tetragonal Sr5Mg5O13 (P4/m, No. 83) by ML-r2SCAN+rVV10 → estimated E_g 2.80 eV
monoclinic Hf2Ta4CoW6 (Cm, No. 8) by ML-r²SCAN → estimated E_g 0.00 eV
PdSn3Sb8 (R-3) by ML-r²SCAN → estimated E_g 0.00 eV
CdAlSbSe (Pmn21) by ML-r2SCAN+rVV10 → estimated E_g 1.19 eV
tetragonal Mg5Ag2Sn4Pd3 (P4/mmm, No. 123) by ML-r²SCAN → estimated E_g 0.00 eV
Cd2Zr2O7 (Fd-3m) by ML-r2SCAN+rVV10 → estimated E_g 0.00 eV
orthorhombic BaRa4Sr4AlO4 (Cmmm, No. 65) by ML-r2SCAN+rVV10 → estimated E_g 0.00 eV
orthorhombic Nb36OsSi23 (Pmm2, No. 25) by ML-r2SCAN+rVV10 → estimated E_g 0.00 eV